Approximate values: calculated results with some random noise added.

We report the approximate LDA (VASP, on a learned potential's structure, mesh ang: 45) energy of segregation per defect for a Σ19(116) grain boundary in Mo, second form, with its roomy atom taken out and its tight atom taken out as -2.87 eV.
[approximate r²SCAN] The highest solute-jump saddle-point energy E_sp for Au migration by the vacancy mechanism in Ag (Fm-3m, fcc, on Ag's site, paired with a vacancy of Ag) is 1.22 eV.
With the approximate HSE06+SOC functional, the energy of segregation from the bulk for a substitutional aluminum impurity at the a-Ti0.50(Si,Ge)0.50-on-Si0.5Ge0.5 contact (sample 2, atomic plane 5, Si site 1, first shell of 2 Ge and 2 Si) works out to about -0.55 eV.
Applied to the gallium–vacancy pair moving on the aluminum sublattice in corundum alumina (3- charge state), approximate HSE06 gives the highest solute-jump saddle-point energy E_sp as about 1.7 eV.
Note on Bi in place of As or P at the interface of In0.5Al0.5As on InP(001) (1.43×10¹⁴ per cm²): partitioning energy (bulk In0.5Al0.5As minus bulk InP) with approximate r²SCAN is 0.12 eV.
The approximate HSE06 value of the pair binding energy for (Y_{Hf}-H_{i})′′ formed from Y_{Hf}′ + H_{i}′ (isolated defects minus complex) for the hydrogen–yttrium complex (H_{i}–Y_{Hf}) in ferroelectric orthorhombic hafnium oxide is about 0.19 eV.
The conduction band offset (second layer relative to the first layer) that approximate HSE06+SOC assigns to the In0.875Ga0.125Sb/In0.5Ga0.5Sb heterojunction grown on In0.875Ga0.125Sb(001) (remark: a layer has next to no gap) is about 0.23 eV.
For Pb substituting for Ge or Si at the Si0.5Ge0.5/Si(001) heterointerface (1.69×10¹⁴ per cm²) (remark: the alloy is an ordered stand-in), we find the approximate r²SCAN segregation energy from bulk Si0.5Ge0.5 to be about 0.00 eV.
